Estimates, from a fitted model

For each compound: ML-estimated highest phonon frequency [wavenumbers]; ML-estimated ΔH_f [eV/atom]; ML-estimated modulus of rigidity [GPa]
Na0.8K0.2F: 291 -2.97 26
HoNO4: 1348 -1.78 35
CsO3: 1188 -0.68 6.2
Gd2MgPtS6: 378 -1.60 35
Cu2LaBiO6: 628 -1.66 53
Rb3Se4V: 368 -1.16 6.6
TaBe2N3 [No. 36]: 972 -1.18 120
Nb0.63Ti0.37S2: 402 -1.30 30